Surrogate-model predictions

Task: estimate the ML-predicted HSE06 result for a substitutional potassium impurity at the aluminum site next to oxygen at an interstitial site in aluminum nitride (remark: shallow levels aren't counted).
Answer: transition level ε(+/2+) measured from the VBM 0.41 eV